Within ML-r2SCAN+rVV10 with HSE06 band edges, rhombohedral NaYS2(10-14)/tetragonal PrOBr(001) (remark: 4f levels left out) is found to have a valence band lineup (NaYS2 measured from PrOBr) of 1.90 eV. BiCd2GaO6 (R32, rhombohedral) was studied in ML-DFT-r2SCAN, where its shear elastic modulus equals 48.9 GPa. Within ML-r2SCAN+rVV10, BL Ta2PtSe6 (remark: this method failed a lab check) is found to have an ideal work of separation of 0.343 J/m2. Within ML-DFT-r2SCAN, Ti33Cu4P32Pd11 (I-43m, cubic) is found to have a plasma frequency of 1.54 eV. Within ML-r2SCAN+U, MnTi4SnO12 (Cmmm, orthorhombic) is found to have a ΔEf of -2.83 eV/atom. Ba2CrH7 (Cmc2_1, orthorhombic) was studied in ML-DFT-r2SCAN, where its predicted band gap Eg equals 2.76 eV. Ca9Y3Co4O24 (P1, triclinic) was studied in ML-r2SCAN+U, where its predicted band gap Eg equals 0.30 eV. Within ML-DFT-PBEsol, Y2Hf3FeO5 (Cmmm, orthorhombic) is found to have a shear elastic modulus of 96 GPa. The (01-12) surface of LaRh3Mg9 (R32) was studied in ML-DFT-r2SCAN, where its electron work function equals 3.39 eV. MoCe2O (Cmmm, orthorhombic) was studied in ML-PBEsol + spin-orbit coupling, where its intrinsic resistivity at 300 K equals 33.4 μΩ·cm. Within ML-r2SCAN+rVV10, amorphous Ge57Ag13Te30 (remark: a learned potential made the glass) is found to have a ρ of 5.94 g/cm^3. HfTiAl3Ag4P3Se9 (P-1, triclinic) was studied in ML-DFT-r2SCAN, where its r2SCAN high-frequency relative permittivity equals 10.1.